# Learned estimates of DFT results for possibly hypothetical materials

Calculations on LaWO4Cl (P-1) with ML-r2SCAN meta-GGA yield a cohesive energy per atom with spin-orbit coupling (SOC) of 6.32 eV/atom.

With ML-r2SCAN meta-GGA, we obtain for VFe4Co3 (R-3m) a cohesive energy per atom with spin-orbit coupling (SOC) of 4.75 eV/atom.